# Learned estimates of DFT results for real and hypothetical materials

When Ca8Pt2Si [Cm] is calculated with ML-r2SCAN meta-GGA, the G is 14.4 GPa.
We ran ML-r2SCAN meta-GGA on monoclinic Er3CuHfS7 [No. 4] and found that its G is 39.2 GPa.
We ran ML-r2SCAN meta-GGA on tetragonal Zr2TiAgN [No. 123] and found that its G is 84 GPa.
We ran ML-r2SCAN+rVV10 on Pd3TeS [P21/m] and found that its G is 22.8 GPa.
When tetragonal Hf28Al7Co3B2P14 [No. 107] is calculated with ML-r2SCAN meta-GGA, the G is 95 GPa.
When NaHg2O2Cl [P6222] is calculated with ML-r2SCAN meta-GGA, the G is 12.4 GPa.
When orthorhombic LiSr2US5 [No. 36] is calculated with ML-r2SCAN meta-GGA, the G is 23.9 GPa.
When orthorhombic Dy2BiTe [No. 63] is calculated with ML-r2SCAN+rVV10, the G is 36.7 GPa.